1. AgY2Zn4(100) surface [C2/m, No. 12]: ML-r²SCAN work function φ 3.37 eV
2. melt-quenched amorphous As64S36: ML-r2SCAN+D3 (remark: a learned potential made the glass) ΔE_form 0.03 eV/atom
3. CoFe3Mo2 [R-3m, No. 166]: ML-r²SCAN Drude plasma energy ħΩ_p 3.14 eV
4. Cu2Ga4Mo3Nb6 [R3m, No. 160]: ML-r²SCAN predicted bandgap energy 0.00 eV